crystal; theory; remark; threshold voltage shift ΔVth [V]
a-SiO2/(Gd,V)Ox/a-HfO2 (Gd:V = 50:50 in the interlayer); ML-r2SCAN meta-GGA; "a learned potential made the glass; this method failed a lab check; the HfO2 is largely crystalline"; -0.26
a-SiO2/(In,Nd)Ox/a-HfO2 (In:Nd = 50:50 in the interlayer); ML-r2SCAN meta-GGA; "a learned potential made the glass; this method failed a lab check; the HfO2 is largely crystalline"; -0.38
amorphous SiO2/HfO2 with an oxide layer of 75% Ba and 25% Be; ML-r2SCAN meta-GGA; "a learned potential made the glass; this method failed a lab check; the HfO2 is largely crystalline"; -1.16
a-SiO2/(Cs,Po)Ox/a-HfO2 (Cs:Po = 75:25 in the interlayer); ML-r2SCAN meta-GGA; "a learned potential made the glass; this method failed a lab check; the HfO2 is largely crystalline"; -1.94
a-SiO2/(Zr,Ba)Ox/a-HfO2 (Zr:Ba = 75:25 in the interlayer); ML-r2SCAN meta-GGA; "a learned potential made the glass; this method failed a lab check; the HfO2 is largely crystalline"; -0.53
a-SiO2/(U,Y)Ox/a-HfO2 (U:Y = 75:25 in the interlayer); ML-r2SCAN meta-GGA; "a learned potential made the glass; this method failed a lab check; the HfO2 is largely crystalline"; -0.20
a-SiO2/(Ta,Dy)Ox/a-HfO2 (Ta:Dy = 75:25 in the interlayer); ML-r2SCAN meta-GGA; "a learned potential made the glass; this method failed a lab check; the HfO2 is largely crystalline"; -0.15
a-SiO2/(Ce,Mo)Ox/a-HfO2 (Ce:Mo = 75:25 in the interlayer); ML-r2SCAN meta-GGA; "a learned potential made the glass; this method failed a lab check; the HfO2 is largely crystalline"; -0.47
amorphous SiO2/HfO2 with an oxide layer of 75% Mo and 25% Mg; ML-r2SCAN meta-GGA; "a learned potential made the glass; this method failed a lab check; the HfO2 is largely crystalline"; -0.25
a-SiO2/(Ca,Ge)Ox/a-HfO2 (Ca:Ge = 50:50 in the interlayer); ML-r2SCAN meta-GGA; "a learned potential made the glass; this method failed a lab check; the HfO2 is largely crystalline"; -0.47
a-SiO2/(Be,Tc)Ox/a-HfO2 (Be:Tc = 75:25 in the interlayer); ML-r2SCAN meta-GGA; "a learned potential made the glass; this method failed a lab check; the HfO2 is largely crystalline"; 0.00
a-SiO2/(La,Ga)Ox/a-HfO2 (La:Ga = 75:25 in the interlayer); ML-r2SCAN meta-GGA; "a learned potential made the glass; this method failed a lab check; the HfO2 is largely crystalline"; -0.52
a-SiO2/(Ba,Li)Ox/a-HfO2 (Ba:Li = 50:50 in the interlayer); ML-r2SCAN meta-GGA; "a learned potential made the glass; this method failed a lab check; the HfO2 is largely crystalline"; -1.20
amorphous SiO2/HfO2 with an oxide layer of 75% Mo and 25% Be; ML-r2SCAN meta-GGA; "a learned potential made the glass; this method failed a lab check; the HfO2 is largely crystalline"; -0.12
a-SiO2/(Tb,Tm)Ox/a-HfO2 (Tb:Tm = 50:50 in the interlayer); ML-r2SCAN meta-GGA; "a learned potential made the glass; this method failed a lab check; the HfO2 is largely crystalline"; -0.33
amorphous SiO2/HfO2 with an oxide layer of 75% Po and 25% Ti; ML-r2SCAN meta-GGA; "a learned potential made the glass; this method failed a lab check; the HfO2 is largely crystalline"; -0.83
a-SiO2/(Ta,Bi)Ox/a-HfO2 (Ta:Bi = 75:25 in the interlayer); ML-r2SCAN meta-GGA; "a learned potential made the glass; this method failed a lab check; the HfO2 is largely crystalline"; -0.37
a-SiO2/(Sc,Ga)Ox/a-HfO2 (Sc:Ga = 75:25 in the interlayer); ML-r2SCAN meta-GGA; "a learned potential made the glass; this method failed a lab check; the HfO2 is largely crystalline"; -0.09
a-SiO2/(Lu,Y)Ox/a-HfO2 (Lu:Y = 75:25 in the interlayer); ML-r2SCAN meta-GGA; "a learned potential made the glass; this method failed a lab check; the HfO2 is largely crystalline"; -0.27
a-SiO2/(Sn,Eu)Ox/a-HfO2 (Sn:Eu = 75:25 in the interlayer); ML-r2SCAN meta-GGA; "a learned potential made the glass; this method failed a lab check; the HfO2 is largely crystalline"; -0.12
a-SiO2/(U,Ti)Ox/a-HfO2 (U:Ti = 75:25 in the interlayer); ML-r2SCAN meta-GGA; "a learned potential made the glass; this method failed a lab check; the HfO2 is largely crystalline"; -0.23
amorphous SiO2/HfO2 with an oxide layer of 75% Ba and 25% Sn; ML-r2SCAN meta-GGA; "a learned potential made the glass; this method failed a lab check; the HfO2 is largely crystalline"; -1.10
a-SiO2/(Po,Th)Ox/a-HfO2 (Po:Th = 50:50 in the interlayer); ML-r2SCAN meta-GGA; "a learned potential made the glass; this method failed a lab check; the HfO2 is largely crystalline"; -0.78
a-SiO2/(Ti,B)Ox/a-HfO2 (Ti:B = 75:25 in the interlayer); ML-r2SCAN meta-GGA; "a learned potential made the glass; this method failed a lab check; the HfO2 is largely crystalline"; -0.10
a-SiO2/(B,Yb)Ox/a-HfO2 (B:Yb = 50:50 in the interlayer); ML-r2SCAN meta-GGA; "a learned potential made the glass; this method failed a lab check; the HfO2 is largely crystalline"; -0.20
a-SiO2/(Tb,V)Ox/a-HfO2 (Tb:V = 75:25 in the interlayer); ML-r2SCAN meta-GGA; "a learned potential made the glass; this method failed a lab check; the HfO2 is largely crystalline"; -0.31
a-SiO2/(Be,V)Ox/a-HfO2 (Be:V = 75:25 in the interlayer); ML-r2SCAN meta-GGA; "a learned potential made the glass; this method failed a lab check; the HfO2 is largely crystalline"; 0.09
amorphous SiO2/HfO2 with an oxide layer of 50% Rb and 50% Tb; ML-r2SCAN meta-GGA; "a learned potential made the glass; this method failed a lab check; the HfO2 is largely crystalline"; -1.21
a-SiO2/(Mg,Po)Ox/a-HfO2 (interlayer with Mg:Po = 50:50 and 10.9×10¹⁴ cations cm⁻²); ML-r2SCAN meta-GGA; "a learned potential made the glass; this method failed a lab check; the HfO2 is largely crystalline"; -0.69
amorphous SiO2/HfO2 with an oxide layer of Pa; ML-r2SCAN meta-GGA; "a learned potential made the glass; this method failed a lab check; the HfO2 is largely crystalline"; -0.21
a-SiO2/(Ba,Yb)Ox/a-HfO2 (Ba:Yb = 75:25 in the interlayer); ML-r2SCAN meta-GGA; "a learned potential made the glass; this method failed a lab check; the HfO2 is largely crystalline"; -1.16
amorphous SiO2/HfO2 with an oxide layer of 75% Gd and 25% Pb; ML-r2SCAN meta-GGA; "a learned potential made the glass; this method failed a lab check; the HfO2 is largely crystalline"; -0.59